Estimates from a network trained on simulations for materials that may not exist (not calculations).

[ML-r2SCAN+rVV10] strontium hydride iodide (SrHI) (space group P4/nmm, no. 129), temperature: 300 K: percent of heat-carrying phonon scattering due to four-phonon processes = 13
[ML-r²SCAN] YScAl2O6 (space group P-3m1), at 300 K: percent of heat-carrying phonon scattering due to four-phonon processes = 4.2
[ML-r²SCAN] BaSr2Si3O9 (space group P-1, no. 2), temperature: 300 K: percent of heat-carrying phonon scattering due to four-phonon processes = 11
[ML-r2SCAN+rVV10] CaMg8Hg3S12 (space group P1, no. 1), temperature: 300 K: percent of heat-carrying phonon scattering due to four-phonon processes = 20
[ML-r2SCAN+rVV10] Ca3ZnS4 (space group P-43m, no. 215), temperature: 300 K: percent of heat-carrying phonon scattering due to four-phonon processes = 10
[ML-r²SCAN] Si4FeTe2S7 (space group C2), at 300 K: percent of heat-carrying phonon scattering due to four-phonon processes = 11
[ML-r2SCAN+rVV10] lead metatantalate (PbTa2O6) (space group C2/m, no. 12), temperature: 300 K: percent of heat-carrying phonon scattering due to four-phonon processes = 12
[ML-r2SCAN+rVV10] stannite Ag2CdSnS4, temperature: 300 K: percent of heat-carrying phonon scattering due to four-phonon processes = 39